Surrogate-model predictions

Crystal & Method & Remark & Interface separation energy [J/m^2] \\
\hline
Fm-3m Cu (111)/C2/m CuNbO3 (110) interface & ML-estimated r2SCAN+rVV10 & this method failed a lab check: work of separation & 1.1 \\